Estimates, from a fitted model

# ML-estimated volume per atom [Å³]; ML-estimated fusion temperature [K]; ML-estimated heat of formation [eV/atom]; ML-estimated bulk modulus [GPa]; ML-estimated thermal conductivity [W/(m K)]
ZrK2GeO5: 15.5 1691 -2.7 72 2.64
Sb2Te1.06Se1.94: 29 890 -0.25 40 0.90
BrGe2: 26 684 -0.32 24 2.50
Co52Cd44Sm15: 17.4 1191 -0.10 90 13.7
AgCo3V4O12: 10.1 1465 -2.0 190 2.64
BP0.97As0.03 (F-43m): 11.8 2349 -0.56 170 225
Be2Co4SiNi: 9.7 1613 -0.37 210 35.6
V24H15AsF6O8Se8: 11.1 1409 -1.3 100 3.48
HgTa3: 18.3 1937 0.03 180 14.4
ZnPrSrLi3Si6O17: 12.0 1469 -3.1 90 1.84
Eu2CuGe3: 23 1324 -0.66 57 6.2
Ru2Cd2C3: 13.0 1337 0.29 150 17.8
Mo2Na3Br9: 29 765 -1.2 16 0.91
Ag2Cd: 17.9 978 -0.06 90 202
TmSP: 18.9 1876 -1.7 100 3.35
Ti5Ge0.12Pb2.88: 19.7 1589 -0.30 100 2.28
InO: 17.5 1596 -1.6 90 21.2
Cs2B10Rb6O19: 15.8 1060 -2.6 34 1.52
FeLaRbC6N6: 18.6 802 -0.25 33 2.36
RbC4O3I2H4F: 16.7 485 -0.8 11 0.98
CoSr2PO4F: 13.4 1605 -2.9 90 2.23
CuSb3H9C3O3: 13.0 484 -0.33 15 1.50
CoFe2Mn: 11.8 1648 -0.06 160 48.2
Ta2LiO4: 11.1 1935 -2.7 160 5.5
Ba0.9Sr0.1: 62 957 -0.04 10 7.5
Ca0.06O2Sr0.94: 14.1 1542 -2.2 80 1.72
Dy0.4Nd0.6: 33 1310 -0.06 36 9.0
PtLi2As2O8: 11.8 1109 -1.6 63 3.91
K2NiH12C5.7Ge0.3O12: 10.5 626 -1.0 22 1.81
NaYW2O6: 11.9 1770 -2.6 170 3.82
LiBrO3: 13.3 567 -0.74 30 1.43
Gd2SiSO4: 14.3 1972 -3.3 120 2.17